| Formula | Symmetry | Functional | Predicted E$_{gap}$ [eV] |
|---|---|---|---|
| BaNpF$_{4}$ | I4$_{1}$/amd | ML-HSE06 | 0.6 |